Machine-learning estimates, not calculations

When Pm3̄m TmTl (111) on top of F4̄3m HoAuSn (110) is calculated with ML-estimated r²SCAN+rVV10 (remark: this method failed a lab check: work of separation), the work of interfacial separation is 2.05 J/m2. We ran ML-estimated r²SCAN+rVV10 on P6/mmm NbB2(10-11) on Fm-3m Al(100) and found that its work of interfacial separation is 2.39 J/m2. We ran ML-estimated r²SCAN+rVV10 on P4/mmm TaRu(101) on Pnma PbCl2(100) (remark: this method failed a lab check: work of separation) and found that its work of interfacial separation is 1.41 J/m2. When P3₁21 IrGe₄ (0001) on top of P6₄22 TaSi₂ (0001) is calculated with ML-estimated r²SCAN+rVV10, the work of interfacial separation is 2.97 J/m2.